Estimates, from a fitted model

# ML-estimated formation enthalpy [eV/atom]; ML-estimated shear modulus [GPa]; ML-estimated hardness [GPa]
Na₃TlF₆: -2.57 19.2 1.2
CaDyAl₂Pd₃: -0.89 41.8 5.6
Y₀.₂₁Zr₀.₇₉F₃.₅ (Pm-3m, No. 221): -4.09 39.3 4.5
TaPb3: 0.11 21.3 1.2
Gd₃Fe₆Si₅Rh₄: -0.68 74 8
CuSb₄: 0.01 22.8 2.7
TiO3: -2.49 53 6.7
Pd3N: 0.08 53 4.4
NdPO₃: -3.19 46.9 6.7
VSBr₃: -0.83 7.2 1.1
K3H7Ru: -0.31 12.1 1.5
CoO₄: -0.48 14.0 3.3
Fd-3m Eu2Mn2O7: -2.69 94 13
bromine pentoxide (Br₂O₅) (P2₁/c, No. 14): 0.03 11.1 1.5
Ti₂Tl₁₂Si₁₁: 0.14 23.8 2.4
NaNb₂ClO₉: -1.79 23.5 3.2
Eu₂WO₆: -3.09 64 7.9
Sb₁.₁As₀.₉: -0.04 26.9 1.2
Eu₅Al₃: -0.35 19.1 1.4
Fe₂HgO₄: -1.34 42.2 5.4
GdV₆Ag₂: 0.03 46.2 4.1
bismuth selenochloride (BiSeCl): -0.67 12.7 0.79
Ga2SiO4H2: -1.85 21.8 4.4
Ni₂Sn₃: -0.25 47.3 4.2
LiCuSe: -0.80 30.2 1.6
YNi₄Pt: -0.44 74 5.5
In₈Te₉: -0.37 16.1 1.1
K₃CoO₃: -1.51 13.5 2.1
TlCu₃Se₂: -0.22 14.0 0.9
La₄S: -0.92 24.8 1.2
Na₃AlN₂: -0.61 36.5 4.7
InGa2: -0.02 13.8 1.1